Rough figures, taken from calculations and perturbed at random

An O–Pt defect pair (O_{i}–Pt_{Si}) in Si (silicon) was studied in approximate hybrid DFT (HSE06), where its acceptor level (0/-) below Ec equals 0.24 eV.